Estimated by a model fitted to DFT

crystal & method & remark & work of separation [J/m²] \\
\hline
V(110) on TiSi2(010) (C49 structure) & estimated r²SCAN+rVV10 & this method has passed no lab check, and failed one on pairs that react & 5 \\
Im$\bar{3}$m K (111)/Fm$\bar{3}$m BaO (100) stack & estimated r²SCAN+rVV10 & this method failed a lab check: work of separation & 0.2 \\